Estimated by a model fitted to DFT

wurtzite AlN, tantalum dopant on an aluminum site neighboring a boron dopant on an aluminum site (Ta(Al)–B(Al)) / ML-predicted HSE06 hybrid DFT / binding energy of the complex ((B(Al)-Ta(Al))^× from B(Al)^× + Ta(Al)^×, isolated defects minus complex): 0.5 eV
monoclinic ZrO2, C(i) migration, q = 0 / surrogate HSE06 hybrid DFT / migration barrier: 2.16 eV
zincblende SiGe, lithium interstitial neighboring a phosphorus dopant on a germanium site (Li(i)–P(Ge)), an ordered alloy / surrogate HSE06 hybrid DFT / binding energy of the complex (neutral pair from neutral constituents, isolated defects minus complex): 0.18 eV
cubic Sc2O3, titanium dopant on a scandium site neighboring a fluorine dopant on an oxygen site (Ti(Sc)–F(O)) / estimated HSE06 hybrid DFT (remark: shallow levels aren't counted) / donor level (+1/0) above E_v: 4.49 eV